NiSb2(010)/InGaZnO4(11-20) interface; ML-r2SCAN+rVV10 with HSE06 band edges (remark: this method failed a lab check); electron barrier: 0.25 eV
Li2Be4BCO8 in C2; ML-G0W0 with spin-orbit coupling; predicted band gap: 7.22 eV
Na4Ra3Bi(CO3)4SeF3 in Pmm2; ML-HSE06; predicted band gap: 1.86 eV
NiIrO4 in I41md; ML-r2SCAN+U; bulk modulus: 213 GPa